Surrogate-model predictions

Within ML-predicted HSE06, Ti on Mo's site next to interstitial Na in 2H-MoS2 (P63/mmc) is found to have a binding energy (positive if they attract) (Ti_Mo(-1) + Na_i(+1) → Ti_Mo–Na_i(0)) of 0.5 eV.